ML-r²SCAN+rVV10 gives a MgNb2O6(100)/triclinic HfZrO4(101) [baddeleyite (-101)] stack an interfacial dipole shift of -1.67 eV. ML-r2SCAN meta-GGA gives Th2Cu [I4/mcm, tetragonal] an interband ε_2 at 5 eV of 5.91. ML-r2SCAN meta-GGA predicts that LaIrGa4In [P4/mmm, tetragonal] has an interband ε_2 at 0.5 eV of 44.5. ML-r²SCAN shifted to the HSE06 gap predicts that AsGaF6 [R-3, rhombohedral] has a refractive index n in the crystallographic c direction at λ = 589 nm of 1.63.